## Im-3m Li(110) on P213 RuSi(100)
ML-r2SCAN+rVV10 with HSE06 band edges results
remark: this method failed a lab check
electron Schottky barrier: 0.42 eV

## La2PtC (010) (Cmcm)
ML-DFT (r2SCAN) results
work function: 2.94 eV

## NbBe2N2 (01-12) (P-3m1)
ML-DFT (r2SCAN) results
work function: 3.05 eV

## CaPt2ZnGa (I-4m2)
ML-DFT (r2SCAN) results
shear modulus: 24.0 GPa

## BaAgSb(0001) on top of Ru4Si3(001)
ML-r2SCAN+rVV10 results
remark: this method failed a lab check
separation work: 1.36 J m-2

## TiNi2Pd (P4/mmm), Ti_Pd + Pd_Ti antisite pair, charge: 0
ML-DFT (r2SCAN) results
formation energy of a pair of neighbouring anti-site defects: 1.46 eV

## MoB2O6 (101) (C2), from the bulk band edges
ML-hybrid DFT (HSE06) results
E_vac − E_VBM: 9.33 eV

## LiZnP(110) on top of ZrIr3(100), coincidence cell 2
ML-r2SCAN+rVV10 results
remark: this method failed a lab check
separation work: 3.36 J m-2

## Sn3As2Te6 (R-3m), C substitutional on As
ML-DD-RSH-CAM results
remark: further charges may be stable
(0/1-) defect level above the top of the valence band: 0.00 eV

## Pd5In3 contact to AlGaN2(10-10)
ML-r2SCAN with HSE06 band edges results
remark: this method failed a lab check
electron Schottky barrier: 2.28 eV

## amorphous SiO2/HfO2 with a mixed-oxide dipole layer (75% Zr, 25% Mg)
ML-DFT (r2SCAN) results
remark: a learned potential made the glass; this method failed a lab check; the HfO2 is largely crystalline
threshold voltage shift: -0.137 V

## Sn3Ni3Sb4 (I-43d)
ML-DFT-PBEsol results
shear modulus: 38.4 GPa

## MnNbAl2In2Ni4 (F222)
ML-DFT (r2SCAN) results
resistivity ρ at 300 K: 70 μΩ-cm

## interface of In0.0625Al0.375Ga0.5625N with In0.1875Al0.3125Ga0.5N on a (0001) Al0.1875Ga0.8125N substrate
ML-HSE06+SOC results
remark: this method failed a lab check
barrier height for holes going from the first layer to the second layer: -0.19 eV

## Pnma SrZrO3(010) on I41/amd YPO4(110)
ML-r2SCAN+rVV10 with HSE06 band edges results
barrier height for holes going from the film to the substrate: 1.19 eV

## Ca3GaAs3 (Cmce)
ML-DFT-PBEsol results
shear modulus: 28.2 GPa

## Ta2FeCoSnSb (R3m)
ML-r2SCAN, quasi-harmonic to first order results
mean linear thermal expansion coefficient at room temperature from r2SCAN: 6.2 10⁻⁶/K

## CaNi(CO3)2 (R-3)
ML-HSE06, on the structure from r2SCAN+U results
optical dielectric constant ε∞ calculated with HSE06: 2.91

## Be2GeS4 (I-4)
ML-r2SCAN+rVV10 results
estimated Eg: 2.18 eV

## Sr4Cd3Tl (I4/mmm), neutral Sr vacancy, Sr-rich chemical potentials
ML-DFT (r2SCAN) results
formation energy E_f: 1.66 eV

## K on InAlAs2(001)
ML-DFT (r2SCAN) results
interface energy E_int: -0.29 J m-2

## melt-quenched amorphous SnO1.29N0.48
ML-DFT (r2SCAN) results
remark: a learned potential made the glass
per-atom formation energy: -1.25 eV/atom

## TaCoCuZn (F-43m)
ML-DFT (r2SCAN) results
K0: 181 GPa

## Zn2GaO2N (P63mc)
ML-r2SCAN+rVV10 results
hole mass: 1.88 m₀

## Ba3In2Te6As4Se6 (C2/c)
ML-DFT (r2SCAN) results
ε∞ (r2SCAN): 9.1

## Y3ONSe2 (C2/m), Y vacancy
ML-r2SCAN with HSE06 band edges results
remark: further charges may be stable
(1+/0) defect level above the top of the valence band: 1.08 eV

## olivine-type Mg2SnS4 (121), from the bulk band edges
ML-r2SCAN+rVV10 results
E_vac − E_VBM: 6.89 eV

## interface of Al0.125Ga0.875As with GaAs0.125P0.875 on a (001) GaAs0.9375P0.0625 substrate
ML-HSE06+SOC results
remark: this method failed a lab check
barrier height for holes going from the first layer to the second layer: 0.19 eV

## Zr2W3Mo2 (R-3m)
ML-DFT (r2SCAN) results
shear modulus: 81 GPa

## Ba3HgIn (Pmc21)
ML-DFT (r2SCAN) results
resistivity ρ at 300 K: 198 μΩ-cm

## amorphous B0.6Ge0.4O1.46N0.16 on monolayer MoS2
ML-r2SCAN with hybrid band edges results
remark: a learned potential made the glass; this method failed a lab check
conduction band offset (insulator relative to the semiconductor): 2.05 eV

## KLi2AcSb2 (P-3m1), at 300 K
ML-r2SCAN+rVV10 results
monoisotopic lattice thermal conductivity: 2.89 W/m·K